Approximate values from a learned model:

Task: estimate the ML-DFT-r2SCAN result for HfSrHgP [No. 186].
Answer: transverse wave speed cT 1.86 km s⁻¹

Task: estimate the ML-DFT-r2SCAN result for ScZrPd [No. 99].
Answer: transverse wave speed cT 2.42 km s⁻¹

Task: estimate the ML-DFT-r2SCAN result for AuCr2 [No. 194].
Answer: transverse wave speed cT 2.25 km s⁻¹

Q: What does ML-DFT-r2SCAN give for Sr2LuMn4O8 [No. 65]?
A: The transverse wave speed cT is 3.24 km s⁻¹.

Task: estimate the ML-DFT-r2SCAN result for Ti5HfC6 [No. 12].
Answer: transverse wave speed cT 5.47 km s⁻¹

Q: What does ML-DFT-r2SCAN give for Y3Ca4Zn4 [No. 71]?
A: The transverse wave speed cT is 2.27 km s⁻¹.

Task: estimate the ML-r²SCAN+U result for CaTiMo(SO4)3 [R3c].
Answer: transverse wave speed cT 3.26 km s⁻¹

Task: estimate the ML-DFT-r2SCAN result for Zr3Zn2Al [P4/mmm].
Answer: transverse wave speed cT 2.43 km s⁻¹

Q: What does ML-DFT-r2SCAN give for Hf3ZrInHg [No. 2]?
A: The transverse wave speed cT is 1.99 km s⁻¹.

Task: estimate the ML-DFT-r2SCAN result for Nb5FeMoIr6W3 [No. 156].
Answer: transverse wave speed cT 2.89 km s⁻¹

Task: estimate the ML-DFT-r2SCAN result for Ti6Co6Mo2Ir3Ru3 [No. 63].
Answer: transverse wave speed cT 3.11 km s⁻¹

Q: What does ML-r²SCAN+U give for Na3Ce2(TiO3)4F [No. 194]?
A: The transverse wave speed cT is 3.63 km s⁻¹.

Task: estimate the ML-r²SCAN+rVV10 result for CaCu4Bi12 [No. 204].
Answer: transverse wave speed cT 1.30 km s⁻¹

Task: estimate the ML-DFT-r2SCAN result for Hf2Mn2SeSN2 [C2].
Answer: transverse wave speed cT 2.51 km s⁻¹

Task: estimate the ML-DFT-r2SCAN result for SrNiGe2 [Cmcm].
Answer: transverse wave speed cT 2.65 km s⁻¹

Q: What does ML-r²SCAN+U give for MnCoCr4O8 [No. 14]?
A: The transverse wave speed cT is 3.98 km s⁻¹.

Task: estimate the ML-DFT-r2SCAN result for Ti3NiGa2 [No. 164].
Answer: transverse wave speed cT 2.78 km s⁻¹

Q: What does ML-DFT-r2SCAN give for Ca2Au3AlAs4 [No. 44]?
A: The transverse wave speed cT is 1.45 km s⁻¹.

Task: estimate the ML-DFT-r2SCAN result for YTiC [C2/m].
Answer: transverse wave speed cT 3.16 km s⁻¹

Q: What does ML-r²SCAN+rVV10 give for Ba4TiP4 [No. 137]?
A: The transverse wave speed cT is 2.12 km s⁻¹.

Task: estimate the ML-r²SCAN+U result for K2CoCl4 [No. 10].
Answer: transverse wave speed cT 2.04 km s⁻¹

Q: What does ML-DFT-r2SCAN give for Y4Pd3Pt [No. 6]?
A: The transverse wave speed cT is 1.89 km s⁻¹.

Task: estimate the ML-DFT-r2SCAN result for ScNi4Al3 [No. 123].
Answer: transverse wave speed cT 3.50 km s⁻¹

Q: What does ML-DFT-r2SCAN give for Ti2SbOs [No. 123]?
A: The transverse wave speed cT is 2.61 km s⁻¹.

Task: estimate the ML-r²SCAN+rVV10 result for BaZrAs2 [R-3m].
Answer: transverse wave speed cT 2.70 km s⁻¹

Task: estimate the ML-r²SCAN+rVV10 result for RaCaLa2Se4 [No. 10].
Answer: transverse wave speed cT 2.31 km s⁻¹

Q: What does ML-DFT-r2SCAN give for NdNiW4 [Cmcm]?
A: The transverse wave speed cT is 2.29 km s⁻¹.

Q: What does ML-r²SCAN+rVV10 give for C24H30Cd2N2O10 [No. 2]?
A: The transverse wave speed cT is 2.02 km s⁻¹.

Task: estimate the ML-DFT-r2SCAN result for Sr6Nb2O11 [No. 1].
Answer: transverse wave speed cT 3.17 km s⁻¹

Q: What does ML-DFT-r2SCAN give for Sr3Zr7 [No. 12]?
A: The transverse wave speed cT is 2.11 km s⁻¹.

Q: What does ML-DFT-r2SCAN give for BaRh2Al9 [I41/amd]?
A: The transverse wave speed cT is 3.50 km s⁻¹.

Task: estimate the ML-DFT-r2SCAN result for Ba2SrZnO6 [No. 14].
Answer: transverse wave speed cT 2.54 km s⁻¹